A fitted model's guesses for materials that may not exist

When PtIrLaGe₂ (P4/nmm) is calculated with ML-DFT (r2SCAN), the A_U is 0.12. We ran ML-DFT (r2SCAN) on Ho₃InS₆ (P2₁/m) and found that its position of the strongest infrared absorption band is 189 cm^-1. When Hf₃K₂Se₇ (P6₃/m) is calculated with ML-r2SCAN+rVV10, the ρ_calc is 5.6 g/cc. We ran ML-DFT (r2SCAN) on CoWSi (Cmc2₁) and found that its wavelength of the dip in reflectivity is 510 nm. When Pd₃MnSi₈ (Pm3̄m) is calculated with ML-DFT-LDA, the N(E_F) is 0.27 per eV per atom. When Mg₂SiGeN₄ (Pc) is calculated with ML-DFT (r2SCAN), the cohesive energy is 4.9 eV/atom. We ran ML-r2SCAN + SOC on Sc18Mo2TeO36 (P-3) and found that its bandgap (r2SCAN, SOC included) is 2.8 eV. When RhBaF₆ (R3̄) is calculated with ML-DFT (r2SCAN), the hole effective mass in the ab plane is 12 m_e. When MgSiN₂(100) [Pna2₁] covered by Pb₂ZrTiO₆(100) [I4mm] [perovskite (110)] is calculated with ML-r2SCAN+rVV10 with HSE06 band edges, the E_c(Pb₂ZrTiO₆) - E_c(MgSiN₂) is -2.6 eV. When ZnNa₂O₂ (Immm) is calculated with ML-DFT (r2SCAN), the density of states effective mass for electrons is 0.4 m_e. We ran ML-DFT (r2SCAN) on Mo₂NdCsO₈ (P4/nnc) and found that its minimum lattice thermal conductivity is 0.72 W m⁻¹ K⁻¹. We ran ML-r2SCAN shifted to the HSE06 gap on Sr8As5Cl (I-4) and found that its real part of the refractive index at 589 nm with the electric field perpendicular to c is 3.3. We ran ML-r2SCAN + SOC on Cs2RbGeF7 (Cmmm) and found that its linear spin-splitting coefficient for holes is 0.000 eV Å. When CuV(PO4)2 (C2/m) is calculated with ML-hybrid DFT (HSE06), the below-gap reflectance is 0.10. We ran ML-r2SCAN+rVV10 on Ta₂AsTe (P6̄m2) and found that its predicted energy gap including spin-orbit interaction is 0.0 eV. We ran ML-r2SCAN+rVV10 on HfS₃(001) [P2₁/m]/RbLuO₂(0001) [R3̄m] and found that its minimum distance across the interface d_min is 3.5 Å.